At the ML-r²SCAN+rVV10 with HSE06 band edges level, CuBS2(101) on top of Sr4P2O(001), lattice match 2 shows a VBO (CuBS2 relative to Sr4P2O) of -0.60 eV.
According to ML-r²SCAN+rVV10 with HSE06 band edges, NaCl(100) on top of Cu2SiS3(010) has a VBO (NaCl relative to Cu2SiS3) of -2.98 eV.